According to ML-DFT (r2SCAN), C4H10N2 (P2_12_12, #18) has a maximum phonon gap width Δω_max of 1249 cm⁻¹.